Surrogate-model predictions for materials that may not exist:

Formula, Space group, Theory, Remark, Result
HgIn2Te4, "P-42m, tetragonal", ML-HSE06 hybrid DFT, -, predicted energy gap 1.12 eV
AuPt on Al2O3, -, ML-r2SCAN meta-GGA, a learned potential made the glass, unrelaxed Wad 0.80 J m⁻²
"I41md TaAs(001) on a Fm-3m BaF2(111) substrate, lattice match 2", -, ML-r2SCAN+rVV10 with HSE06 band edges, this method failed a lab check, ΦBn 1.74 eV
Cu on AlGaN2(000-1), -, ML-r2SCAN meta-GGA, -, interfacial energy 2.17 J m⁻²
RbSrI3, Cmcm, ML-r2SCAN+rVV10, -, average electron effective mass 0.55 mₑ
Na3Al3W2O12, "Ia-3d, cubic", ML-r2SCAN meta-GGA, -, average electron effective mass 2.10 mₑ
Cs2NaPuTaW3O14, "R-3, rhombohedral", "ML-r2SCAN+U, with HSE06's ε∞", -, static εr 16.2
a-Si0.65Al0.29Ca0.06O1.79, -, ML-r2SCAN+rVV10, a learned potential made the glass, mass density (ρ) 2.43 g/cm³
Hf5CTe3, "I-42m, tetragonal", ML-DFT (PBEsol), -, E_f -0.62 eV per atom
amorphous As63Se34Te3, -, an ML model of a learned potential, -, mass density (ρ) 4.41 g/cm³
RaNaAl2OF7, "C2/c, monoclinic", ML-HSE06 hybrid DFT, -, high-frequency dielectric constant 2.15
CaFe(SO4)2, C2/m, ML-r2SCANh, without LO-TO splitting, highest optical phonon frequency at Γ 1262 cm^-1